Learned estimates of DFT results for materials that may not exist:

MgBi2O4 (space group Cmc21, No. 36) by ML-r2SCAN+rVV10 => ZPE 54.7 meV/atom
NiZr7 (space group Fm-3m, No. 225) by ML-r2SCAN => ZPE 23.4 meV/atom
ZrNbSn (space group Pnma, No. 62) by ML-r2SCAN => ZPE 29.5 meV/atom
farringtonite-type MgCo2(PO4)2 by ML-r2SCAN+U => ZPE 88 meV/atom
Pd2B3 (space group Cmcm, No. 63) by ML-r2SCAN => ZPE 72.8 meV/atom
Ba2MgAs2 (space group Cmc21, No. 36) by ML-r2SCAN+rVV10 => ZPE 24.0 meV/atom
La6Te3N2O3 (space group P212121, No. 19) by ML-r2SCAN => ZPE 36.9 meV/atom
MgNi2Hg3Ge3 (space group P63/mmc, No. 194) by ML-r2SCAN+rVV10 => ZPE 23.6 meV/atom